Approximate values from a learned model for materials that may not exist (not simulated directly).

With ML-DFT-r2SCAN, we obtain for the (111) surface of Ta20Al12Ga12Po6C17 (space group Pmm2) a tensile surface stress averaged over directions of 1.29 N/m.
With ML-DFT-r2SCAN, we obtain for the (100) surface of ZrHf3C4 (space group I4/mmm) a tensile surface stress averaged over directions of 3.06 N/m.
Calculations on the (100) surface of Sr2Y4CdSe5O4 (space group P-1) with ML-r²SCAN+rVV10 yield a tensile surface stress averaged over directions of 0.34 N/m.
With ML-DFT-r2SCAN, we obtain for the (31-1) surface of Li3VO4 (space group C2/c) a tensile surface stress averaged over directions of 0.50 N/m.
With ML-DFT-r2SCAN, we obtain for the (001) surface of W2C (space group Pmmn) a tensile surface stress averaged over directions of 3.12 N/m.
With ML-DFT-r2SCAN, we obtain for the (10-11) surface of NaInTe2 (space group R-3m) a tensile surface stress averaged over directions of 0.16 N/m.
With ML-DFT-r2SCAN, we obtain for the (102) surface of NaLa6Pb (space group P4/mmm) a tensile surface stress averaged over directions of 0.54 N/m.
With ML-r²SCAN+rVV10, we obtain for the (11-2) surface of ZrCl2I2 (space group C2/m) a tensile surface stress averaged over directions of -0.03 N/m.
Calculations on the (10-12) surface of LaNi3Si2 (space group P6/mmm) with ML-DFT-r2SCAN yield a tensile surface stress averaged over directions of 1.82 N/m.
With ML-DFT-r2SCAN, we obtain for the (100) surface of TaAl2 (space group Cmmm) a tensile surface stress averaged over directions of 2.34 N/m.
Calculations on the (10-11) surface of Rh6ZnAl8 (space group R-3) with ML-DFT-r2SCAN yield a tensile surface stress averaged over directions of 0.84 N/m.
With ML-DFT-r2SCAN, we obtain for the (10-14) surface of MgZnO2 (space group R-3m) a tensile surface stress averaged over directions of 3.62 N/m.